In0.1875Ga0.8125As0.25Sb0.75–In0.5Ga0.5As0.9375Sb0.0625 heterointerface grown on InP(001); ML-HSE06 with spin–orbit coupling (remark: this method failed a lab check); ΔEv (first layer relative to the second layer) 0.62 eV
GaAs–In0.5625Ga0.4375As0.625P0.375 heterointerface grown on ZnTe(001); ML-HSE06 with spin–orbit coupling (remark: this method failed a lab check); ΔEv (first layer relative to the second layer) 0.25 eV
Si0.8125Ge0.15625Sn0.03125–Ge heterointerface grown on Si0.75Ge0.25(001); ML-HSE06 with spin–orbit coupling (remark: this method failed a lab check); ΔEv (first layer relative to the second layer) -0.76 eV
InGaAs (In content 37.5%)–AlSb heterointerface grown on Al0.5625Ga0.4375Sb(001); ML-HSE06 with spin–orbit coupling (remark: this method failed a lab check); ΔEv (first layer relative to the second layer) 0.10 eV
Mg0.3125Cd0.125Zn0.5625O–InAlN (In content 6.25%) heterointerface grown on ZnO(0001); ML-HSE06 with spin–orbit coupling (remark: this method failed a lab check); ΔEv (first layer relative to the second layer) 0.27 eV
AlGaN (Al content 75%)–InAlN (In content 31.25%) heterointerface grown on Al0.625Ga0.375N(0001); ML-HSE06 with spin–orbit coupling (remark: this method failed a lab check); ΔEv (first layer relative to the second layer) -0.60 eV
ZnCdSe (Zn content 62.5%)–SiGe (Ge content 40.625%) heterointerface grown on InP(001); ML-HSE06 with spin–orbit coupling (remark: this method failed a lab check); ΔEv (first layer relative to the second layer) -1.09 eV
Al0.0625Ga0.9375As0.4375Sb0.5625–AlAsSb (Sb content 43.75%) heterointerface grown on In0.375Al0.625As(001); ML-HSE06 with spin–orbit coupling (remark: this method failed a lab check); ΔEv (first layer relative to the second layer) 0.56 eV
AlSb/In0.25Al0.75As on GaSb(110); ML-HSE06 with spin–orbit coupling (remark: this method failed a lab check); ΔEv (first layer relative to the second layer) 0.41 eV
GaAs–AlAsP (P content 81.25%) heterointerface grown on In0.25Al0.25Ga0.5As0.3125P0.6875(001); ML-HSE06 with spin–orbit coupling (remark: this method failed a lab check); ΔEv (first layer relative to the second layer) 0.90 eV
AlAsSb (Sb content 37.5%)–Ge heterointerface grown on GaSb(001); ML-HSE06 with spin–orbit coupling (remark: this method failed a lab check); ΔEv (first layer relative to the second layer) -0.80 eV
InP–In0.5Al0.5As0.6875Sb0.3125 heterointerface grown on InP(001); ML-HSE06 with spin–orbit coupling (remark: this method failed a lab check); ΔEv (first layer relative to the second layer) -0.64 eV
AlAsSb (Sb content 12.5%)–In0.4375Al0.5625As0.5P0.5 heterointerface grown on In0.375Al0.625As(001); ML-HSE06 with spin–orbit coupling (remark: this method failed a lab check); ΔEv (first layer relative to the second layer) 0.19 eV
GaSb/InP0.5625Sb0.4375 on GaSb(110); ML-HSE06 with spin–orbit coupling (remark: this method failed a lab check); ΔEv (first layer relative to the second layer) 0.37 eV
InGaSb (In content 50%)–InGaSb (In content 25%) heterointerface grown on In0.625Ga0.375Sb(001); ML-HSE06 with spin–orbit coupling (remark: this method failed a lab check); ΔEv (first layer relative to the second layer) -0.08 eV
InAsP (P content 87.5%)–AlAs heterointerface grown on GaAs(001); ML-HSE06 with spin–orbit coupling (remark: this method failed a lab check); ΔEv (first layer relative to the second layer) 0.35 eV
MgSSe (Se content 81.25%)–InAlSb (In content 12.5%) heterointerface grown on AlP0.3125Sb0.6875(001); ML-HSE06 with spin–orbit coupling (remark: this method failed a lab check); ΔEv (first layer relative to the second layer) -2.41 eV
InGaAs (In content 31.25%)–In0.3125Al0.6875As0.875Sb0.125 heterointerface grown on Al0.8125Ga0.1875Sb(001); ML-HSE06 with spin–orbit coupling (remark: this method failed a lab check); ΔEv (first layer relative to the second layer) 0.25 eV
GaSb–CdMgSe (Cd content 62.5%) heterointerface grown on GaSb(001); ML-HSE06 with spin–orbit coupling (remark: this method failed a lab check); ΔEv (first layer relative to the second layer) 1.73 eV
Si/Si0.96875Ge0.03125 on Si0.90625Ge0.09375(001); ML-HSE06 with spin–orbit coupling (remark: this method failed a lab check); ΔEv (first layer relative to the second layer) -0.02 eV
Al0.5625Ga0.4375As0.375Sb0.625–In0.875Ga0.125As0.125P0.875 heterointerface grown on GaSb(110); ML-HSE06 with spin–orbit coupling (remark: this method failed a lab check); ΔEv (first layer relative to the second layer) 0.44 eV
In0.25Ga0.75Sb/In0.5Ga0.5Sb on In0.125Al0.875Sb(001); ML-HSE06 with spin–orbit coupling (remark: this method failed a lab check); ΔEv (first layer relative to the second layer) -0.06 eV
Hg0.375Cd0.125Mg0.5Te/Zn0.375Cd0.25Mg0.375Se on GaSb(110); ML-HSE06 with spin–orbit coupling (remark: this method failed a lab check); ΔEv (first layer relative to the second layer) 1.10 eV
Si0.34375Ge0.65625/Si0.375Ge0.625 on Ge(110); ML-HSE06 with spin–orbit coupling (remark: this method failed a lab check); ΔEv (first layer relative to the second layer) 0.02 eV
In0.8125Al0.125Ga0.0625As–Al0.25Ga0.75As0.5625P0.4375 heterointerface grown on InP(001); ML-HSE06 with spin–orbit coupling (remark: this method failed a lab check); ΔEv (first layer relative to the second layer) 0.08 eV
In0.0625Al0.25Ga0.6875As0.125P0.875–GaAsP (P content 81.25%) heterointerface grown on GaP(001); ML-HSE06 with spin–orbit coupling (remark: this method failed a lab check); ΔEv (first layer relative to the second layer) -0.15 eV
AlAs0.25Sb0.75/Zn0.375Cd0.25Mg0.375Se on ZnTe(001); ML-HSE06 with spin–orbit coupling (remark: this method failed a lab check); ΔEv (first layer relative to the second layer) 1.33 eV
CdSeTe (Te content 81.25%)–MgSTe (Te content 93.75%) heterointerface grown on InSb(110); ML-HSE06 with spin–orbit coupling (remark: this method failed a lab check); ΔEv (first layer relative to the second layer) 0.57 eV
In0.25Al0.0625Ga0.6875As0.5P0.5–AlAsSb (Sb content 62.5%) heterointerface grown on InP(001); ML-HSE06 with spin–orbit coupling (remark: this method failed a lab check); ΔEv (first layer relative to the second layer) -0.18 eV
GaAs–AlGaSb (Al content 50%) heterointerface grown on In0.3Ga0.7As(110); ML-HSE06 with spin–orbit coupling (remark: this method failed a lab check); ΔEv (first layer relative to the second layer) -0.75 eV
In0.5625Ga0.4375As0.3125P0.6875/In0.1875Ga0.8125As0.3125P0.6875 on GaAs(001); ML-HSE06 with spin–orbit coupling (remark: this method failed a lab check); ΔEv (first layer relative to the second layer) 0.05 eV
In0.0625Al0.0625Ga0.875As0.625P0.3125Sb0.0625/Cd0.3125Mg0.6875S0.9375Se0.0625 on Si(001); ML-HSE06 with spin–orbit coupling (remark: this method failed a lab check); ΔEv (first layer relative to the second layer) 2.05 eV